ML-r2SCAN+U predicts that the (201̄) surface plane of CuNiO₂ (No. 12) (from the bulk band edges) has an IP of 4.85 eV.